1. NiSnSe₃ (P3̄1c, #163): ML-r2SCAN+rVV10 magnetisation 0.00 T
2. C₁₀H₁₂O₁₄Y₂ (P1̄, #2): ML-r2SCAN+rVV10 transverse sound speed 2.6 km/s